Machine-learning estimates for known or invented materials:

Within ML-r2SCAN meta-GGA, a neutral Ni vacancy in Ti3Ni4 in R-3 (Ni-rich) is found to have a formation energy of the unrelaxed defect of 1.59 eV.
Within ML-r2SCAN+rVV10 with HSE06 band edges, LaAlO₃(011̄2) [R3̄c] on LaAlO₃(112̄0) [R3̄c] is found to have a conduction band offset ΔE_c (positive if lower in the substrate) of 0.91 eV.
Pm5Hf2Zr10TaB12 in Pc was studied in ML-r2SCAN meta-GGA, where its R(633 nm) equals 48.7 %.
triclinic Ba₈In₂Zn in P1̄ was studied in ML-GGA-PBEsol, where its total magnetic moment per atom equals 0.005 Bohr magnetons per atom.
Within ML-r2SCAN+rVV10, CaPd2Bi2 in Cmcm is found to have a fraction of daylight transmitted by a 10-nm-thick film of 34.2 %.
trigonal Sc₃CrC₂S₂ in P3m1 was studied in ML-r2SCAN meta-GGA, where its R(633 nm) equals 39.5 %.
orthorhombic ZrGa₂ in Cmmm was studied in ML-r2SCAN meta-GGA, where its sound velocity v_T (shear mode) equals 3.11 km s⁻¹.
Within ML-r2SCAN meta-GGA, tetragonal HfRuCoZn in P4mm is found to have a root-mean-square Fermi velocity of 3.39 ×10⁵ m/s.
Within ML-r2SCAN meta-GGA, Ra4Sn3O10 in Cmce is found to have an electronic polarizability volume of 34.7 Å³ per formula unit.
Within ML-r2SCAN+U, ZnPb3O7 in R-3 is found to have a highest LO phonon frequency at Γ of 597 cm^-1.
Within ML-r2SCAN meta-GGA, Mn9NbGe6Bi4Pt in Im-3m is found to have a longitudinal wave velocity of 3.60 km s⁻¹.
orthorhombic RhZn₅ in Cmmm was studied in ML-r2SCAN meta-GGA, where its R(550 nm) equals 54.0 %.
tetragonal MgCu₅Y₄ in P4/mmm was studied in ML-r2SCAN meta-GGA, where its unscreened plasma energy (minimum over polarisation directions) equals 3.78 eV.
tetragonal La₂PdGe in P4/mmm was studied in ML-r2SCAN meta-GGA, where its ω_p,min equals 2.90 eV.
ZnBBiO in Pmc21 was studied in ML-r2SCAN meta-GGA, where its bulk modulus −V(∂P/∂V) equals 54 GPa.
K2SeBr4Cl2 in I4/mmm was studied in ML-HSEsol, where its V/N equals 29.6 Å³/atom.